| compound | theory | ρ [g cm⁻³] |
|---|---|---|
| amorphous 72.6SiO2·19.7Ta2O5·7.6Y2O3 | an ML model of a learned potential | 4.1 |
| a-As23Sb18S59 | an ML model of a learned potential | 3.5 |
| a-Ge5Si30Se52S13 | an ML model of a learned potential | 2.9 |
| amorphous Mg41Si40La19 oxynitride with 26% N | an ML model of a learned potential | 3.8 |
| a-Ga15Si16Te69 | an ML model of a learned potential | 4.8 |
| a-Am22Te78 | an ML model of a learned potential | 5.5 |
| amorphous Ge16Se45S39 | an ML model of a learned potential | 3.2 |
| amorphous As15Ge16Te13S56 | an ML model of a learned potential | 3.2 |
| amorphous Si12Ge6Se69Ga13 | an ML model of a learned potential | 3.9 |
| a-Si13As19Se68 | an ML model of a learned potential | 3.8 |
| a-As28Sb8Se13S51 | an ML model of a learned potential | 3.4 |
| amorphous 32.2Ta2O5·49SiO2·7.7Y2O3·11.2TiO2 | an ML model of a learned potential | 4.9 |
| amorphous 60.7La2O3·36.1SiO2·3.3Ta2O5 | an ML model of a learned potential | 5.6 |
| amorphous 55.1SiO2·19.8Y2O3·25.1MgO | an ML model of a learned potential | 3.5 |
| a-Si0.93Sc0.07O1.738N0.151 | an ML model of a learned potential | 2.3 |
| a-Mg0.53Si0.47O0.735N0.49 | an ML model of a learned potential | 2.8 |